Machine-learning estimates, not calculations

Pnma TiB(210) deposited on Pm3̄m TbZn(100) | estimated r2SCAN+rVV10 | work of separation: 3.06 J/m²